Properties predicted by machine learning for possibly hypothetical materials (not simulated directly)

Calculations on tetragonal LuPO₄(100) with an orthorhombic Si₂N₂O(110) overlayer with ML-r2SCAN+rVV10 (remark: this method failed a lab check) yield a work of separation per unit area of 1.68 J m⁻².
With ML-r2SCAN+rVV10, we obtain for orthorhombic NbB(010) with a monoclinic TiS₃(001) overlayer (remark: this method failed a lab check) a work of separation per unit area of 3.48 J m⁻².
With ML-r2SCAN+rVV10, we obtain for cubic CaTe(100) with a cubic TaC(100) overlayer (remark: this method failed a lab check) a work of separation per unit area of 0.66 J m⁻².
With ML-r2SCAN+rVV10, we obtain for cubic RbI(110) with a layered LiNbO₂(0001) overlayer (remark: this method failed a lab check) a work of separation per unit area of 0.55 J m⁻².